Estimated by a model fitted to DFT

ML-predicted r²SCAN+rVV10 gives R-3 MgTiO3(10-14) on Pnma Ca2Si(001) a work of separation (WoS) of 1.59 J m-2.
ML-predicted r²SCAN+rVV10 gives a TaC(100)/GeS(100) junction (remark: this method failed a lab check: work of separation) a work of separation (WoS) of 0.78 J m-2.
ML-predicted r²SCAN+rVV10 gives Ccce AuSn4(010) on P42/m PdS(001) (remark: this method failed a lab check: work of separation) a work of separation (WoS) of 1.44 J m-2.
ML-predicted r²SCAN+rVV10 gives an YGe(010)/CdCl2(0001) junction (remark: this method failed a lab check: work of separation) a work of separation (WoS) of 0.63 J m-2.